Estimated by a model fitted to DFT

formula & method & remark & result \\
\hline
CuAu(101) on HfO2(001) (baddeleyite structure) & ML-r2SCAN+rVV10 & this method failed a lab check: a work of adhesion's change between two substrates & interface separation energy 1 J/m^2 \\
cubic HfRu(110) grown on cubic silicon(110) & ML-r2SCAN+rVV10 & this method failed a lab check: work of separation & work of separation per unit area 3.9 J/m^2 \\